Machine-learning estimates, not calculations

We ran ML-estimated r2SCAN+rVV10 on Pm-3m TiRu(111) with a Fm-3m NiSi2(110) overlayer and found that its work of separation per unit area is 4.37 J/m².
When P-1 Mg2V2O7(001) with a Fd-3m C(111) overlayer is calculated with ML-estimated r2SCAN+rVV10, the work of separation per unit area is 2.05 J/m².